Predictions of a model fitted to DFT for materials that may not exist (not simulated directly):

ML-r²SCAN with HSE06 band edges predicts that an ErGa₃/4H-SiC(000-1) Schottky junction (remark: this method failed a lab check; 4f levels left out) has a ΦBn of 2.3 eV.

ML-r²SCAN with HSE06 band edges gives a TiPt₃/SiGe(001) Schottky junction (remark: this method failed a lab check) a ΦBn of 0.7 eV.

ML-r²SCAN with HSE06 band edges gives a MoIr₃/6H-SiC(000-1) Schottky junction (remark: this method failed a lab check) a ΦBn of 0.9 eV.

ML-r²SCAN with HSE06 band edges gives a NbNi₃/GaN(0001) Schottky junction (remark: this method failed a lab check) a ΦBn of 1.0 eV.